{"compound": "La6N5", "space_group": "P-3m1", "method": "ML-r2SCAN meta-GGA", "average interband dielectric loss factor ε″ over the 800–2500 nm band": 9}
{"compound": "Pa6SiAl5", "space_group": "Immm", "method": "ML-r2SCAN meta-GGA", "reflectivity at the dip [%]": 57}